A fitted model's guesses for materials that may not exist.

When Si (110) covered by ZrCu5 is calculated with ML-r2SCAN, the interface energy E_int is 0.42 J/m2.
We ran ML-r2SCAN on BAs (001) covered by In and found that its interface energy E_int is 0.31 J/m2.
When O-terminated diamond (001) covered by W2B is calculated with ML-r2SCAN, the interface energy E_int is -1.01 J/m2.
When ZnSe (110) covered by WNi4 is calculated with ML-r2SCAN, the interface energy E_int is 1.47 J/m2.
We ran ML-r2SCAN on Si (110) covered by ZrC, with interfacial Zn and found that its interface energy E_int is 0.84 J/m2.
When GaAs (001) covered by Ti3AlC2 is calculated with ML-r2SCAN, the interface energy E_int is -0.79 J/m2.
When Au5Sn on 6H-SiC(0001) is calculated with ML-r2SCAN, the interface energy E_int is 1.15 J/m2.
When Sc3Si5 on CdS(10-10) is calculated with ML-r2SCAN, the interface energy E_int is -0.69 J/m2.
We ran ML-r2SCAN on Pt2Ge on AlGaN2(000-1) and found that its interface energy E_int is 1.53 J/m2.
When Ir2Si on Ge(110) is calculated with ML-r2SCAN, the interface energy E_int is 0.59 J/m2.
We ran ML-r2SCAN on diamond (001) covered by ScAl3 and found that its interface energy E_int is 3.49 J/m2.
When ScNi2Ga on BP(001) is calculated with ML-r2SCAN, the interface energy E_int is 0.57 J/m2.